Properties predicted by machine learning for materials that may not exist.

At the ML model of a dielectric-dependent hybrid + SOC level, the BaTi0.25Hf0.75O3/LaLuO3 interface, pseudomorphic on PrScO3(001) (remark: this method failed a lab check) shows a CBM of the second layer relative to the first layer of 2.72 eV.
At the ML model of a dielectric-dependent hybrid + SOC level, the SrTi0.25Hf0.75O3/PbTi0.5Zr0.5O3 interface, pseudomorphic on PbZr0.5Ti0.5O3(001) (remark: this method failed a lab check) shows a CBM of the second layer relative to the first layer of -0.52 eV.
At the ML model of a dielectric-dependent hybrid + SOC level, β-Al0.75Ga1.25O3/β-AlGaO3 on β-Al0.75Ga1.25O3(001) (remark: this method failed a lab check) shows a CBM of the second layer relative to the first layer of 0.29 eV.
At the ML model of a dielectric-dependent hybrid + SOC level, Y0.5Bi0.5ScO3/Sr0.5Pb0.5Hf0.75Ti0.25O3 on K0.5Ag0.5NbO3(001) (remark: this method failed a lab check) shows a CBM of the second layer relative to the first layer of -0.82 eV.
At the ML model of a dielectric-dependent hybrid + SOC level, the β-In0.5Al1.5O3/β-Al0.25In0.25Ga1.5O3 interface, pseudomorphic on β-Ga2O3(010) (remark: this method failed a lab check) shows a CBM of the second layer relative to the first layer of -0.82 eV.
At the ML model of a dielectric-dependent hybrid + SOC level, the Bi0.5La0.5YO3/CaSn0.75Hf0.25O3 interface, pseudomorphic on LaScO3(001) (remark: this method failed a lab check) shows a CBM of the second layer relative to the first layer of -0.31 eV.
According to an ML model of a dielectric-dependent hybrid + SOC, K0.5Na0.5TaO3/SrHf0.75Ti0.25O3 on KTa0.75Nb0.25O3(001) (remark: this method failed a lab check) has a CBM of the second layer relative to the first layer of 0.96 eV.
According to an ML model of a dielectric-dependent hybrid + SOC, the β-Ga1.25Al0.75O3/β-Ga1.5In0.5O3 interface, pseudomorphic on β-Ga2O3(010) (remark: this method failed a lab check) has a CBM of the second layer relative to the first layer of -1.26 eV.
At the ML model of a dielectric-dependent hybrid + SOC level, the LaGaO3/CaTi0.5Zr0.5O3 interface, pseudomorphic on NaTa0.25Nb0.75O3(001) (remark: this method failed a lab check) shows a CBM of the second layer relative to the first layer of -1.08 eV.
According to an ML model of a dielectric-dependent hybrid + SOC, the β-Ga0.75Al1.25O3/β-Ga1.5Al0.5O3 interface, pseudomorphic on β-AlIn0.5Ga0.5O3(010) (remark: this method failed a lab check) has a CBM of the second layer relative to the first layer of -0.78 eV.
According to an ML model of a dielectric-dependent hybrid + SOC, the β-AlGaO3/β-Ga1.75In0.25O3 interface, pseudomorphic on β-Al0.5Ga1.5O3(−201) (remark: this method failed a lab check) has a CBM of the second layer relative to the first layer of -0.95 eV.
At the ML model of a dielectric-dependent hybrid + SOC level, the β-Ga1.25Al0.75O3/β-In0.5Al1.5O3 interface, pseudomorphic on β-Ga2O3(001) (remark: this method failed a lab check) shows a CBM of the second layer relative to the first layer of 0.18 eV.
At the ML model of a dielectric-dependent hybrid + SOC level, the SrTi0.75Sn0.25O3/Bi0.5La0.5ScO3 interface, pseudomorphic on BaHf0.5Sn0.5O3(001) (remark: this method failed a lab check) shows a CBM of the second layer relative to the first layer of 0.85 eV.
At the ML model of a dielectric-dependent hybrid + SOC level, the LaY0.25Al0.75O3/Ca0.5Pb0.5Hf0.75Ti0.25O3 interface, pseudomorphic on BiAl0.25Sc0.75O3(001) (remark: this method failed a lab check) shows a CBM of the second layer relative to the first layer of -1.76 eV.
According to an ML model of a dielectric-dependent hybrid + SOC, the β-Ga2O3/β-In0.5Al0.5GaO3 interface, pseudomorphic on β-AlInO3(001) (remark: this method failed a lab check) has a CBM of the second layer relative to the first layer of 0.09 eV.
According to an ML model of a dielectric-dependent hybrid + SOC, Sr0.5Ca0.5Zr0.5Ti0.5O3/PbHf0.25Sn0.75O3 on BaSn0.5Ge0.5O3(001) (remark: this method failed a lab check) has a CBM of the second layer relative to the first layer of -0.31 eV.
At the ML model of a dielectric-dependent hybrid + SOC level, the Ca0.5Sr0.5TiO3/NaTaO3 interface, pseudomorphic on LaInO3(001) (remark: this method failed a lab check) shows a CBM of the second layer relative to the first layer of 0.18 eV.
At the ML model of a dielectric-dependent hybrid + SOC level, Ba0.5Pb0.5TiO3/KSbO3 on PrScO3(001) (remark: this method failed a lab check) shows a CBM of the second layer relative to the first layer of -2.13 eV.
According to an ML model of a dielectric-dependent hybrid + SOC, the β-In0.5Al0.5GaO3/β-Ga1.5Al0.5O3 interface, pseudomorphic on β-Ga2O3(001) (remark: this method failed a lab check) has a CBM of the second layer relative to the first layer of 0.41 eV.
At the ML model of a dielectric-dependent hybrid + SOC level, β-Al0.25In0.25Ga1.5O3/β-Al1.5Ga0.5O3 on β-Al0.25In0.25Ga1.5O3(001) (remark: this method failed a lab check) shows a CBM of the second layer relative to the first layer of 1.18 eV.
According to an ML model of a dielectric-dependent hybrid + SOC, the La0.5Bi0.5Al0.75Sc0.25O3/LaScO3 interface, pseudomorphic on Ba0.5Pb0.5TiO3(001) (remark: this method failed a lab check) has a CBM of the second layer relative to the first layer of 1.75 eV.
According to an ML model of a dielectric-dependent hybrid + SOC, the β-Ga1.25Al0.75O3/β-Al1.25In0.25Ga0.5O3 interface, pseudomorphic on β-Al0.25Ga1.75O3(010) (remark: this method failed a lab check) has a CBM of the second layer relative to the first layer of -0.05 eV.
At the ML model of a dielectric-dependent hybrid + SOC level, the β-AlGa0.75In0.25O3/β-Ga2O3 interface, pseudomorphic on β-Al0.5Ga1.5O3(−201) (remark: this method failed a lab check) shows a CBM of the second layer relative to the first layer of -0.62 eV.
According to an ML model of a dielectric-dependent hybrid + SOC, the BiAlO3/Sr0.5Ba0.5TiO3 interface, pseudomorphic on Ba0.5Pb0.5HfO3(001) (remark: this method failed a lab check) has a CBM of the second layer relative to the first layer of 0.26 eV.